formula & symmetry & theory & atomisation energy per atom [eV/atom] \\
\hline
Au2Ni4Si7 & P-4m2, No. 115 & ML-DFT (r2SCAN) & 4.72 \\
CaS2Te3Y6 & C2/m, No. 12 & ML-r2SCAN+rVV10 & 5.19 \\
O3Ra2Rb2 & C2/m, No. 12 & ML-r2SCAN+rVV10 & 3.87 \\
CeMgNb & Cmcm, No. 63 & ML-DFT (r2SCAN) & 3.99 \\
Ni2Rb2S4Sn & Fmmm, No. 69 & ML-DFT (r2SCAN) & 3.70 \\
BiGaMg2SiV2 & P-6m2, No. 187 & ML-DFT (r2SCAN) & 3.40 \\
C12Co2IrNTi10 & Amm2, No. 38 & ML-DFT (r2SCAN) & 6.86 \\
Br2CaO6 & Pmmn, No. 59 & ML-DFT (r2SCAN) & 3.04 \\